antimony-tellurium glass (38 at.% Sb and 62 at.% Te) by an ML model of a learned potential -> density ρ 6.05 g/cm^3
arsenic-tellurium-selenium glass (24 at.% As, 42 at.% Te and 34 at.% Se) by an ML model of a learned potential -> density ρ 5.00 g/cm^3
Al14Y13.7Si10.2O62 glass by an ML model of a learned potential -> density ρ 3.66 g/cm^3
Si20.1La12Ti3.2O64.7 glass by an ML model of a learned potential -> density ρ 3.87 g/cm^3
amorphous Ti52Sb48 oxynitride with 15% N by an ML model of a learned potential -> density ρ 4.81 g/cm^3
amorphous Si27Sb28Ge8Te22Se15 by an ML model of a learned potential -> density ρ 4.71 g/cm^3
Si26.8Al7.7Sc3.8O43.2N18.5 glass by an ML model of a learned potential -> density ρ 2.73 g/cm^3
germanium-selenium-sulfur glass (18 at.% Ge, 29 at.% Se and 53 at.% S) by an ML model of a learned potential -> density ρ 2.84 g/cm^3
gallium-germanium-tellurium-selenium glass (10 at.% Ga, 25 at.% Ge, 33 at.% Te and 32 at.% Se) by an ML model of a learned potential -> density ρ 4.87 g/cm^3
Al26.6Mg11.2Si3.7O58.5 glass by an ML model of a learned potential -> density ρ 2.82 g/cm^3
Al40.6O56.4N3 glass by an ML model of a learned potential -> density ρ 2.96 g/cm^3
Ta14.8Si12.1Sc6.7O56.4N10 glass by an ML model of a learned potential -> density ρ 5.16 g/cm^3
Si21.9Ti9.8Sc2O66.3 glass by an ML model of a learned potential -> density ρ 2.61 g/cm^3
Si25.7Ti7.7O66.7 glass by an ML model of a learned potential -> density ρ 2.41 g/cm^3
Si23.8Y8.7Al5.3O49.1N13.1 glass by an ML model of a learned potential -> density ρ 3.24 g/cm^3
Mg19Al15.6Si7.6O57.7 glass by an ML model of a learned potential -> density ρ 2.79 g/cm^3
Al20.1Si13.4La5.9O50.3N10.3 glass by an ML model of a learned potential -> density ρ 3.46 g/cm^3
Si25.9Ta7.4Al2.1O46.5N18.1 glass by an ML model of a learned potential -> density ρ 3.73 g/cm^3
gallium-tellurium-selenium glass (18 at.% Ga, 24 at.% Te and 58 at.% Se) by an ML model of a learned potential -> density ρ 4.81 g/cm^3
amorphous Si54Ta26Ti20 oxynitride with 36% N by an ML model of a learned potential -> density ρ 4.37 g/cm^3
Si15.1Ta12.8Mg2.6Ti1.6O67.9 glass by an ML model of a learned potential -> density ρ 4.34 g/cm^3
amorphous Se58Ta31La11 oxynitride with 36% N by an ML model of a learned potential -> density ρ 5.47 g/cm^3
gallium-germanium-arsenic-tellurium glass (46 at.% Ga, 33 at.% Ge, 18 at.% As and 3 at.% Te) by an ML model of a learned potential -> density ρ 4.90 g/cm^3
amorphous Ti67Ag33 oxide by an ML model of a learned potential -> density ρ 4.68 g/cm^3